Machine-learning estimates, not calculations

formula & space group & system & theory & remark & result \\
\hline
InP & - & strontium-aluminum pair (SrIn–AlIn) & surrogate hybrid DFT (HSE06) & - & binding energy (positive if they attract) (Al_In(0) + Sr_In(+1) → Al_In–Sr_In(+1)) 0.19 eV \\
ordered zinc-blende Si0.5Ge0.5 & F-43m & diffusion of interstitial phosphorus, q=0 & ML-predicted hybrid DFT (HSE06) & - & migration barrier 0.71 eV \\
rutile TiO2 & P4_2/mnm & nitrogen-silver pair (NO–AgTi) & ML-hybrid DFT (HSE06) & - & binding energy (positive if they attract) (Ag_Ti(-3) + N_O(+5) → Ag_Ti–N_O(+2)) 1.49 eV \\
4H-SiC & - & fluorine-bismuth pair (FC–BiSi) & ML-predicted hybrid DFT (HSE06) & - & binding energy (positive if they attract) (between neutral defects) 3.12 eV \\
beta-Ga2O3 & C2/m & C on Ga's site next to interstitial Na & ML-predicted hybrid DFT (HSE06) & shallow levels aren't counted & transition level above valence band (+3/+2) 0.09 eV \\
wurtzite GaN & P63mc & Fe on Ga's site next to interstitial O & estimated hybrid DFT (HSE06) & shallow levels aren't counted & transition level below conduction band (+1/0) 2.58 eV \\
MgO & - & titanium-carbon pair (TiMg–CO) & estimated hybrid DFT (HSE06) & - & binding energy (positive if they attract) (between neutral defects) 3.97 eV \\
polar orthorhombic HfO2 & Pca2_1 & nitrogen-arsenic pair (N_i–As_O) & ML-predicted hybrid DFT (HSE06) & - & binding energy (positive if they attract) (Fermi level at mid-gap) 0.43 eV \\
ZnO & - & zinc-tantalum pair (Zn_i–Ta_Zn) & estimated hybrid DFT (HSE06) & - & binding energy (positive if they attract) (Ta_Zn(+2) + Zn_i(+2) → Ta_Zn–Zn_i(+4)) -1.67 eV \\
GaP & - & fluorine-germanium pair (F_i–Ge_Ga) & ML-estimated hybrid DFT (HSE06) & - & binding energy (positive if they attract) (Ge_Ga(+1) + F_i(-1) → Ge_Ga–F_i(0)) 0.47 eV \\
ordered Hf0.5Zr0.5O2 & Pc & sulfur-gallium pair (SO–GaZr), ordered arrangement of the alloy atoms & surrogate hybrid DFT (HSE06) & shallow levels aren't counted & transition level above valence band (-1/-3) 5.43 eV \\
GaAs & - & vacancy-rhenium pair (VGa–ReGa) & ML-predicted hybrid DFT (HSE06) & - & binding energy (positive if they attract) (Re_Ga(+1) + v_Ga(-2) → Re_Ga–v_Ga(-1)) 1.22 eV \\